crystal & symmetry & system & method & remark & result \\
\hline
cubic BN & - & Ar in an interstitial position ($\mathrm{Ar_{i}}$) & an ML model of the study of a defect (r2SCAN, against HSE06's band edges) & further charges may be stable & E$_{form}$ (mid-gap Fermi level, growth conditions favoring the defect) 8.67 eV \\
orthorhombic Ag$_{2}$HoTbSe$_{4}$ & Cmm2, orthorhombic & Ho vacancy ($\mathrm{V_{Ho}}$), at the chemical potential limit most favorable to the defect & ML-r2SCAN with HSE06 band edges & further charges may be stable & defect formation enthalpy with the Fermi energy at midgap 0.17 eV \\
orthorhombic ZrCaS$_{3}$ & Pnma, orthorhombic & F at the S position ($\mathrm{F_{S}}$), at the chemical potential limit most favorable to the defect & ML-r2SCAN with HSE06 band edges & further charges may be stable & defect formation enthalpy with the Fermi energy at midgap 0.18 eV \\
BiIrSe & P213 & Br on Se's site, in the growth that favours it most & ML-r2SCAN with HSE06 band edges & further charges may be stable & defect formation enthalpy with the Fermi energy at midgap 1.22 eV \\
orthorhombic MgBaO$_{2}$ & Cmcm, orthorhombic & O vacancy ($\mathrm{V_{O}}$), at the chemical potential limit most favorable to the defect & ML-r2SCAN with HSE06 band edges & further charges may be stable & defect formation enthalpy with the Fermi energy at midgap -0.20 eV \\
tetragonal CaRb$_{2}$Cl$_{4}$ & I4/mmm, tetragonal & native Ca interstitial ($\mathrm{Ca_{i}}$), at the chemical potential limit most favorable to the defect & ML-r2SCAN+rVV10 with HSE06 band edges & further charges may be stable & defect formation enthalpy with the Fermi energy at midgap -1.47 eV \\
triclinic SiHg$_{6}$Ge$_{2}$O$_{12}$ & P$\bar{1}$, triclinic & Sb at the Ge position ($\mathrm{Sb_{Ge}}$), at the chemical potential limit most favorable to the defect & ML-r2SCAN with HSE06 band edges & further charges may be stable & defect formation enthalpy with the Fermi energy at midgap 0.09 eV \\
monoclinic Ag$_{4}$P$_{2}$S$_{7}$ & C2/c, monoclinic & Sr at the Ag position ($\mathrm{Sr_{Ag}}$), at the chemical potential limit most favorable to the defect & ML-r2SCAN with HSE06 band edges & further charges may be stable & defect formation enthalpy with the Fermi energy at midgap 1.53 eV \\